Output of a DFT surrogate for real and hypothetical materials

When Al0.125Ga0.875As0.5625Sb0.4375/In0.0625Al0.25Ga0.6875Sb on In0.125Al0.875Sb(001) is calculated with ML-HSE06 + SOC (remark: this method failed a lab check), the conduction-band edge of In₀.₀₆₂₅Al₀.₂₅Ga₀.₆₈₇₅Sb above that of Al₀.₁₂₅Ga₀.₈₇₅As₀.₅₆₂₅Sb₀.₄₃₇₅ is 0.6 eV. When the junction between GaP₀.₃₇₅Sb₀.₆₂₅ and In₀.₁₂₅Ga₀.₈₇₅As (substrate: InP(001)) is calculated with ML-HSE06 + SOC (remark: this method failed a lab check), the conduction-band edge of In₀.₁₂₅Ga₀.₈₇₅As above that of GaP₀.₃₇₅Sb₀.₆₂₅ is -0.6 eV. We ran ML-HSE06 + SOC on In0.9375Ga0.0625As/In0.75Al0.25As0.625P0.375 on In0.625Al0.375As(001) (remark: this method failed a lab check) and found that its conduction-band edge of In₀.₇₅Al₀.₂₅As₀.₆₂₅P₀.₃₇₅ above that of In₀.₉₃₇₅Ga₀.₀₆₂₅As is 0.5 eV. When the junction between Si₀.₄₆₈₇₅Ge₀.₅₃₁₂₅ and Si₀.₃₁₂₅Ge₀.₆₈₇₅ (substrate: Si(001)) is calculated with ML-HSE06 + SOC (remark: this method failed a lab check), the conduction-band edge of Si₀.₃₁₂₅Ge₀.₆₈₇₅ above that of Si₀.₄₆₈₇₅Ge₀.₅₃₁₂₅ is 0.1 eV. We ran ML-HSE06 + SOC on the junction between InP₀.₈₁₂₅Sb₀.₁₈₇₅ and Hg₀.₃₁₂₅Mg₀.₆₈₇₅S₀.₅Te₀.₅ (substrate: GaSb(001)) (remark: this method failed a lab check) and found that its conduction-band edge of Hg₀.₃₁₂₅Mg₀.₆₈₇₅S₀.₅Te₀.₅ above that of InP₀.₈₁₂₅Sb₀.₁₈₇₅ is 0.4 eV. We ran ML-HSE06 + SOC on the junction between In₀.₃₁₂₅Al₀.₆₈₇₅N and Al₀.₃₁₂₅Ga₀.₆₈₇₅N (substrate: GaN(101̄0)) (remark: this method failed a lab check) and found that its conduction-band edge of Al₀.₃₁₂₅Ga₀.₆₈₇₅N above that of In₀.₃₁₂₅Al₀.₆₈₇₅N is 0.5 eV. When the junction between InAs and GaAs (substrate: InP(110)) is calculated with ML-HSE06 + SOC (remark: this method failed a lab check), the conduction-band edge of GaAs above that of InAs is 0.1 eV. We ran ML-HSE06 + SOC on the junction between MgS₀.₉₃₇₅Se₀.₀₆₂₅ and Al₀.₂₅Ga₀.₇₅As (substrate: GaAs(001)) (remark: this method failed a lab check) and found that its conduction-band edge of Al₀.₂₅Ga₀.₇₅As above that of MgS₀.₉₃₇₅Se₀.₀₆₂₅ is -0.3 eV. When In0.5Ga0.5As0.9375Sb0.0625/In0.6875Al0.3125As on InP(001) is calculated with ML-HSE06 + SOC (remark: this method failed a lab check), the conduction-band edge of In₀.₆₈₇₅Al₀.₃₁₂₅As above that of In₀.₅Ga₀.₅As₀.₉₃₇₅Sb₀.₀₆₂₅ is 0.3 eV. We ran ML-HSE06 + SOC on the junction between GaSb and Si₀.₂₈₁₂₅Ge₀.₅₉₃₇₅Sn₀.₁₂₅ (substrate: GaAs(001)) (remark: this method failed a lab check) and found that its conduction-band edge of Si₀.₂₈₁₂₅Ge₀.₅₉₃₇₅Sn₀.₁₂₅ above that of GaSb is -0.1 eV. When the junction between GaSb and Al₀.₄₃₇₅Ga₀.₅₆₂₅Sb (substrate: In₀.₀₆₂₅Ga₀.₉₃₇₅Sb(001)) is calculated with ML-HSE06 + SOC (remark: this method failed a lab check), the conduction-band edge of Al₀.₄₃₇₅Ga₀.₅₆₂₅Sb above that of GaSb is 0.4 eV. When the junction between Cd₀.₀₆₂₅Mg₀.₉₃₇₅S₀.₁₂₅Te₀.₈₇₅ and CdSe (substrate: ZnTe(001)) is calculated with ML-HSE06 + SOC (remark: this method failed a lab check), the conduction-band edge of CdSe above that of Cd₀.₀₆₂₅Mg₀.₉₃₇₅S₀.₁₂₅Te₀.₈₇₅ is -1.6 eV. When Ge/Si0.78125Ge0.21875 on Ge(001) is calculated with ML-HSE06 + SOC (remark: this method failed a lab check), the conduction-band edge of Si₀.₇₈₁₂₅Ge₀.₂₁₈₇₅ above that of Ge is -0.6 eV. When the junction between AlAs and In₀.₅Al₀.₃₇₅Ga₀.₁₂₅As₀.₉₃₇₅P₀.₀₆₂₅ (substrate: GaAs(001)) is calculated with ML-HSE06 + SOC (remark: this method failed a lab check), the conduction-band edge of In₀.₅Al₀.₃₇₅Ga₀.₁₂₅As₀.₉₃₇₅P₀.₀₆₂₅ above that of AlAs is -0.1 eV. We ran ML-HSE06 + SOC on the junction between Zn₀.₁₈₇₅Mg₀.₈₁₂₅S₀.₅₆₂₅Se₀.₄₃₇₅ and Hg₀.₅Zn₀.₃₁₂₅Cd₀.₀₆₂₅Mg₀.₁₂₅S (substrate: Zn₀.₆₂₅Cd₀.₃₇₅Se(001)) (remark: this method failed a lab check) and found that its conduction-band edge of Hg₀.₅Zn₀.₃₁₂₅Cd₀.₀₆₂₅Mg₀.₁₂₅S above that of Zn₀.₁₈₇₅Mg₀.₈₁₂₅S₀.₅₆₂₅Se₀.₄₃₇₅ is -1.5 eV. We ran ML-HSE06 + SOC on the junction between Ge and In₀.₅₆₂₅Al₀.₃₁₂₅Ga₀.₁₂₅P (substrate: GaAs(001)) (remark: this method failed a lab check) and found that its conduction-band edge of In₀.₅₆₂₅Al₀.₃₁₂₅Ga₀.₁₂₅P above that of Ge is 0.3 eV. We ran ML-HSE06 + SOC on CdSe/GaAs0.5Sb0.5 on GaSb(001) (remark: this method failed a lab check) and found that its conduction-band edge of GaAs₀.₅Sb₀.₅ above that of CdSe is 0.2 eV. We ran ML-HSE06 + SOC on AlAs/Al0.375Ga0.625As0.875Sb0.125 on AlAs0.875Sb0.125(001) (remark: this method failed a lab check) and found that its conduction-band edge of Al₀.₃₇₅Ga₀.₆₂₅As₀.₈₇₅Sb₀.₁₂₅ above that of AlAs is 0.1 eV. When the junction between In₀.₅Ga₀.₅As and In₀.₁₂₅Al₀.₆₂₅Ga₀.₂₅As (substrate: InP(001)) is calculated with ML-HSE06 + SOC (remark: this method failed a lab check), the conduction-band edge of In₀.₁₂₅Al₀.₆₂₅Ga₀.₂₅As above that of In₀.₅Ga₀.₅As is 0.7 eV. We ran ML-HSE06 + SOC on Cd0.3125Mg0.6875S/In0.0625Al0.4375Ga0.5As0.8125P0.1875 on InP(001) (remark: this method failed a lab check) and found that its conduction-band edge of In₀.₀₆₂₅Al₀.₄₃₇₅Ga₀.₅As₀.₈₁₂₅P₀.₁₈₇₅ above that of Cd₀.₃₁₂₅Mg₀.₆₈₇₅S is 0.0 eV. When In0.375Ga0.625As0.75P0.25/MgS0.875Te0.125 on GaAs(001) is calculated with ML-HSE06 + SOC (remark: this method failed a lab check), the conduction-band edge of MgS₀.₈₇₅Te₀.₁₂₅ above that of In₀.₃₇₅Ga₀.₆₂₅As₀.₇₅P₀.₂₅ is 0.7 eV. We ran ML-HSE06 + SOC on the junction between Si₀.₄₆₈₇₅Ge₀.₅₃₁₂₅ and ZnS₀.₃₇₅Se₀.₆₂₅ (substrate: Si(001)) (remark: this method failed a lab check) and found that its conduction-band edge of ZnS₀.₃₇₅Se₀.₆₂₅ above that of Si₀.₄₆₈₇₅Ge₀.₅₃₁₂₅ is 0.1 eV. When the junction between Al₀.₆₂₅Ga₀.₃₇₅Sb and Al₀.₉₃₇₅Ga₀.₀₆₂₅As₀.₂₅Sb₀.₇₅ (substrate: GaSb(001)) is calculated with ML-HSE06 + SOC (remark: this method failed a lab check), the conduction-band edge of Al₀.₉₃₇₅Ga₀.₀₆₂₅As₀.₂₅Sb₀.₇₅ above that of Al₀.₆₂₅Ga₀.₃₇₅Sb is -0.2 eV. When the junction between AlAs₀.₈₇₅P₀.₁₂₅ and In₀.₇₅Ga₀.₂₅P (substrate: InP(001)) is calculated with ML-HSE06 + SOC (remark: this method failed a lab check), the conduction-band edge of In₀.₇₅Ga₀.₂₅P above that of AlAs₀.₈₇₅P₀.₁₂₅ is -0.2 eV. When the junction between InAs and In₀.₀₆₂₅Al₀.₈₁₂₅Ga₀.₁₂₅As (substrate: GaAs(110)) is calculated with ML-HSE06 + SOC (remark: this method failed a lab check), the conduction-band edge of In₀.₀₆₂₅Al₀.₈₁₂₅Ga₀.₁₂₅As above that of InAs is 0.8 eV. We ran ML-HSE06 + SOC on the junction between Mg₀.₃₇₅Cd₀.₁₈₇₅Zn₀.₄₃₇₅O and In₀.₁₂₅Al₀.₈₇₅N (substrate: GaN(0001)) (remark: this method failed a lab check) and found that its conduction-band edge of In₀.₁₂₅Al₀.₈₇₅N above that of Mg₀.₃₇₅Cd₀.₁₈₇₅Zn₀.₄₃₇₅O is 1.0 eV. When the junction between Al₀.₆₂₅Ga₀.₃₇₅N and In₀.₁₂₅Al₀.₇₅Ga₀.₁₂₅N (substrate: GaN(101̄0)) is calculated with ML-HSE06 + SOC (remark: this method failed a lab check), the conduction-band edge of In₀.₁₂₅Al₀.₇₅Ga₀.₁₂₅N above that of Al₀.₆₂₅Ga₀.₃₇₅N is -0.3 eV. When the junction between In₀.₁₂₅Ga₀.₈₇₅N and In₀.₀₆₂₅Ga₀.₉₃₇₅N (substrate: GaN(0001)) is calculated with ML-HSE06 + SOC (remark: this method failed a lab check), the conduction-band edge of In₀.₀₆₂₅Ga₀.₉₃₇₅N above that of In₀.₁₂₅Ga₀.₈₇₅N is 0.2 eV. We ran ML-HSE06 + SOC on the junction between Si₀.₂₈₁₂₅Ge₀.₇₁₈₇₅ and Si₀.₁₂₅Ge₀.₇₈₁₂₅Sn₀.₀₉₃₇₅ (substrate: Si₀.₂₁₈₇₅Ge₀.₇₈₁₂₅(001)) (remark: this method failed a lab check) and found that its conduction-band edge of Si₀.₁₂₅Ge₀.₇₈₁₂₅Sn₀.₀₉₃₇₅ above that of Si₀.₂₈₁₂₅Ge₀.₇₁₈₇₅ is 0.1 eV. We ran ML-HSE06 + SOC on the junction between AlP₀.₆₂₅Sb₀.₃₇₅ and In₀.₆₂₅Al₀.₃₇₅As₀.₁₈₇₅P₀.₈₁₂₅ (substrate: GaAs(110)) (remark: this method failed a lab check) and found that its conduction-band edge of In₀.₆₂₅Al₀.₃₇₅As₀.₁₈₇₅P₀.₈₁₂₅ above that of AlP₀.₆₂₅Sb₀.₃₇₅ is 0.3 eV. We ran ML-HSE06 + SOC on In0.3125Al0.6875As0.4375Sb0.5625/Zn0.1875Mg0.8125S0.625Te0.375 on InP(001) (remark: this method failed a lab check) and found that its conduction-band edge of Zn₀.₁₈₇₅Mg₀.₈₁₂₅S₀.₆₂₅Te₀.₃₇₅ above that of In₀.₃₁₂₅Al₀.₆₈₇₅As₀.₄₃₇₅Sb₀.₅₆₂₅ is 0.0 eV. When AlAs/In0.1875Al0.8125As on GaAs(110) is calculated with ML-HSE06 + SOC (remark: this method failed a lab check), the conduction-band edge of In₀.₁₈₇₅Al₀.₈₁₂₅As above that of AlAs is 0.0 eV.